Machine-learning estimates, not calculations

Within estimated hybrid DFT (HSE06), the Si_Hf–C_i center in monoclinic HfO2 in #14 (remark: shallow levels aren't counted) is found to have a trap level Et − Ev (0/-2) of 3.72 eV.